# Machine-learning estimates for materials that may not exist

Formula & Symmetry & Functional & Remark & Result \\
\hline
hexagonal LaCu2(0001)/orthorhombic In4Se3(010) contact & - & ML-r²SCAN+rVV10 with HSE06 band edges & this method failed a lab check & Ec − EF at the interface 0.02 eV \\
AgPdS6 & P-1, triclinic & ML-r²SCAN+rVV10 & - & intraband plasma frequency 1.82 eV \\